Estimates from a network trained on simulations for materials that may not exist (not first-principles results).

ML-r2SCAN run on Ir2CaGeSi (I4mm) finished: lowest plasma frequency = 4.0 eV
ML-r2SCAN+rVV10 run on Au4N (Fdd2) finished: lowest plasma frequency = 2.7 eV
ML-r2SCAN run on Rh6MoMg5 (Immm) finished: lowest plasma frequency = 3.2 eV
ML-r2SCAN run on GaZnLa (Imm2) finished: lowest plasma frequency = 1.9 eV